Estimated by a model fitted to DFT

Within surrogate r2SCAN+rVV10, tetragonal Ti₃Ge (110) on a cubic MgS (100) substrate (remark: this method failed a lab check: work of separation) is found to have a work of interfacial separation of 1.1 J/m².
Within surrogate r2SCAN+rVV10, fcc Pt (111) on a cubic LaSn₃ (100) substrate is found to have a work of interfacial separation of 3.48 J/m².
Within surrogate r2SCAN+rVV10, trigonal MgO₂H₂ (0001) on an orthorhombic SrCaSn (100) substrate is found to have a work of interfacial separation of 0.89 J/m².
Within surrogate r2SCAN+rVV10, tetragonal Sn (110) on a cubic SiC₂N₄ (111) substrate (remark: this method failed a lab check: work of separation) is found to have a work of interfacial separation of 0.75 J/m².
Within surrogate r2SCAN+rVV10, fluorite-type NiSi₂ (111) on a TaN (10-10) (P-62m) substrate is found to have a work of interfacial separation of 2.99 J/m².
Within surrogate r2SCAN+rVV10, η′-Cu₆Sn₅ (001) on a tetragonal Sr₂ZnN₂ (001) substrate (remark: this method failed a lab check: work of separation) is found to have a work of interfacial separation of 1 J/m².
Within surrogate r2SCAN+rVV10, Im-3m Mo(110) on P63/mmc Nb2AlC(10-10) is found to have a work of interfacial separation of 3.33 J/m².
cubic LiBr (100) on a perovskite LaRhO₃ (001) substrate was studied in surrogate r2SCAN+rVV10, where its work of interfacial separation equals 0.95 J/m².
Sr(111) on HfO2(101) (tetragonal zirconia structure) was studied in surrogate r2SCAN+rVV10 (remark: this method failed a lab check: a work of adhesion's change between two substrates), where its work of separation (WoS) equals 0.9 J/m².
Within surrogate r2SCAN+rVV10, Cu(001) on Nb2O5(100) (B-type pentoxide structure) (remark: this method failed a lab check: a work of adhesion's change between two substrates) is found to have a work of separation (WoS) of 1.13 J/m².
Fd-3m YNi2(111) on Pm-3m YbPd(111) was studied in surrogate r2SCAN+rVV10, where its work of interfacial separation equals 3.37 J/m².
Within surrogate r2SCAN+rVV10, orthorhombic AlInN₂ (010) [wurtzite (10-10)] on an orthorhombic BaSiO₃ (001) substrate is found to have a work of interfacial separation of 1.41 J/m².